Estimated by a model fitted to DFT

{"formula": "NbP(001) covered by NbB(010)", "xc": "estimated r2SCAN+rVV10", "separation work [J/m²]": 4.2}